formula & functional & remark & result \\
\hline
F-43m ZnS(110)/Pmc21 AlGaN2(100) [wurtzite (11-20)] heterointerface & ML-r2SCAN+rVV10 with HSE06 band edges & - & barrier height for holes going from ZnS to AlGaN2 0.51 eV \\
Fm-3m HfO2(111)/I-42d AgAlTe2(101) heterointerface & ML-r2SCAN+rVV10 with HSE06 band edges & - & barrier height for holes going from HfO2 to AgAlTe2 -3.26 eV \\
P63/mmc InSe(0001) on I-42d CaGeN2(100) & ML-r2SCAN+rVV10 with HSE06 band edges & - & barrier height for holes going from InSe to CaGeN2 0.40 eV \\
C2/m MgV2O6(10-1)/P4/nbm BaAl2Te4(100) heterointerface & ML-r2SCAN+rVV10 with HSE06 band edges & - & barrier height for holes going from MgV2O6 to BaAl2Te4 -3.22 eV \\
R-3m TlSbTe2(10-14)/C2/m MnPS3(001) heterointerface & ML-r2SCAN+rVV10 with HSE06 band edges & - & barrier height for holes going from TlSbTe2 to MnPS3 2.28 eV \\
Cmcm NaAlF4(010)/R-3m B6O(01-12) heterointerface & ML-r2SCAN+rVV10 with HSE06 band edges & - & barrier height for holes going from NaAlF4 to B6O -4.43 eV \\
P42/mnm ZnF2(100) on F-43m NbFeSb(110) & ML-r2SCAN+rVV10 with HSE06 band edges & - & barrier height for holes going from ZnF2 to NbFeSb -4.46 eV \\
Pca21 HfO2(110) on P21/m TiS3(001), fit 2 & ML-r2SCAN+rVV10 with HSE06 band edges & - & barrier height for holes going from HfO2 to TiS3 -0.76 eV \\
P63mc GaN(10-10)/C2/m Y2Si2O7(110) heterointerface & ML-r2SCAN+rVV10 with HSE06 band edges & - & barrier height for holes going from GaN to Y2Si2O7 1.99 eV \\
F-43m TiNiSn(110)/C2/m In2Ge2O7(111) heterointerface & ML-r2SCAN+rVV10 with HSE06 band edges & - & barrier height for holes going from TiNiSn to In2Ge2O7 3.32 eV \\
Fm-3m ScN(100) on Pmc21 AlGaN2(010) [wurtzite (10-10)] & ML-r2SCAN+rVV10 with HSE06 band edges & - & barrier height for holes going from ScN to AlGaN2 1.61 eV \\
Fm-3m CaSe(100)/Fm-3m TmN(100) heterointerface & ML-r2SCAN+rVV10 with HSE06 band edges & 4f levels left out & barrier height for holes going from CaSe to TmN -0.98 eV \\
P3221 SiO2(10-10) on Pnma LaYO3(100), fit 2 & ML-r2SCAN+rVV10 with HSE06 band edges & - & barrier height for holes going from SiO2 to LaYO3 -1.57 eV \\
P42/mnm MnF2(100)/Pnma YAlO3(100) heterointerface, fit 2 & ML-r2SCAN+rVV10 with HSE06 band edges & - & barrier height for holes going from MnF2 to YAlO3 1.01 eV \\
Fm-3m BaS(100)/Cmce Ba5Sb4(001) heterointerface & ML-r2SCAN+rVV10 with HSE06 band edges & - & barrier height for holes going from BaS to Ba5Sb4 -2.29 eV \\
Pbcn CaB2O4(101) on Pnma MoO3(100) & ML-r2SCAN+rVV10 with HSE06 band edges & - & barrier height for holes going from CaB2O4 to MoO3 1.60 eV \\